Output of a DFT surrogate (not simulated directly).

According to ML-DFT-r2SCAN, the (101) surface of Ta5Al in P4/mmm has a WF of 4.06 eV.

At the ML-DFT (LDA) level, the BaGa(001) surface in P4/nmm shows a WF of 2.40 eV.

At the ML-DFT-r2SCAN level, the TaFeRh$_6$(112) surface in P4/mmm shows a WF of 4.86 eV.

According to ML-DFT-r2SCAN, the (10-2) surface of TiNbTe4 in P21/m has a WF of 4.87 eV.